These calculated values have been blurred a little, so none is exact

3C-SiC in F-43m, single C vacancy next to substitutional P on the Si site by approximate HSE06 → thermodynamic charge transition level (+3/+2) from the valence band 0.1 eV
monoclinic HfO2, first-neighbour pair formed by one In atom in place of a host Hf atom and the In-on-Hf substitution by approximate HSE06 → complex binding energy with E_F at mid-gap -0.03 eV
Al2O3 in R-3c, Sb_i, q = -1, corundum by approximate r2SCAN (remark: In r2SCAN a form with the displaced host atom further from the guest, or the host further rearranged, lies up to 0.2 eV below the lowest compact form) → rate-limiting migration barrier (in all three dimensions) 1.12 eV